| crystal | space group | functional | result |
|---|---|---|---|
| ZnMn₄O₅ | I4̄ | ML-HSE06 | estimated energy band gap 1.8 eV |
| (101̄) La₄B₄Br₅ surface | C2/m | ML-r2SCAN+rVV10 | surface energy γ 0.3 J/m2 |